Approximate values from a learned model (not simulated directly)

ML-HSE06 run on C13H14N2O3 (No. 4), (101)-oriented surface, from the bulk band edges finished: ionization energy = 6.18 eV